ML estimates for possibly hypothetical materials (not first-principles results)

According to ML-r2SCAN+rVV10 with HSE06 band edges, a La substitutional on Sr (La(Sr)) in cubic antiperovskite BiSr3N (remark: further charges may be stable) has a (+/0) CTL above the VBM of 0.9 eV.
At the ML-HSE06 level, Co vacancy in Nb2CoIrGe2 (Pm) (remark: further charges may be stable) shows a (+/0) CTL above the VBM of 1.1 eV.
At the ML-r2SCAN+rVV10 with HSE06 band edges level, the Sr self-interstitial (Sr(i)) in monoclinic Ga2Sr3S6 (C2/c) (remark: further charges may be stable) shows a (+/0) CTL above the VBM of 3.0 eV.
According to ML-HSE06, Nb on Ti's site in CaTiSiO5 (C2/c) (remark: further charges may be stable) has a (+/0) CTL above the VBM of 3.9 eV.
At the ML-r2SCAN with HSE06 band edges level, a P monovacancy (V(P)) in hexagonal Sr3BO3P (P63/mmc) (remark: further charges may be stable) shows a (+/0) CTL above the VBM of 2.6 eV.
According to ML-HSE06, a Eu substitutional on Cd (Eu(Cd)) in monoclinic ZnCd2Te3 (Cc) (remark: further charges may be stable) has a (+/0) CTL above the VBM of 0.2 eV.
According to ML-r2SCAN with HSE06 band edges, the Bi self-interstitial (Bi(i)) in cubic Bi4Cd3K12Sb2 (P-43m) (remark: further charges may be stable) has a (+/0) CTL above the VBM of 0.5 eV.
At the ML-DD-RSH-CAM level, a P monovacancy (V(P)) in triclinic CdMg3Si4Sb2P6 (P1) (remark: further charges may be stable) shows a (+/0) CTL above the VBM of 0.9 eV.
According to ML-DD-RSH-CAM, a Br substitutional on Se (Br(Se)) in rhombohedral Mg2P2Se6 (R-3) (remark: further charges may be stable) has a (+/0) CTL above the VBM of 1.6 eV.
According to ML-DD-RSH-CAM, P vacancy in GaAl3P4 (Pm) (remark: further charges may be stable) has a (+/0) CTL above the VBM of 1.6 eV.
According to ML-HSE06, a F substitutional on Te (F(Te)) in orthorhombic SnPb3Te4 (Pmn21) (remark: further charges may be stable) has a (+/0) CTL above the VBM of 0.9 eV.
At the ML-r2SCAN with HSE06 band edges level, O vacancy in Li2CaGeO4 (I-42m) (remark: further charges may be stable) shows a (+/0) CTL above the VBM of 2.5 eV.
According to ML-r2SCAN+rVV10 with HSE06 band edges, a Br substitutional on Te (Br(Te)) in orthorhombic Cs2Te3 (Cmc21) (remark: further charges may be stable) has a (+/0) CTL above the VBM of 0.6 eV.
According to ML-HSE06, a H interstitial defect (H(i)) in orthorhombic Tl2Ba2O5 (Ima2) (remark: further charges may be stable) has a (+/0) CTL above the VBM of 1.4 eV.
At the ML-DD-RSH-CAM level, a Sc substitutional on Mg (Sc(Mg)) in orthorhombic MgBaF4 (Cmc21) (remark: further charges may be stable) shows a (+/0) CTL above the VBM of 9.0 eV.
According to ML-HSE06, Er on Hg's site in MgHg3Te4 (P-43m) (remark: further charges may be stable; 4f levels left out) has a (+/0) CTL above the VBM of 0.8 eV.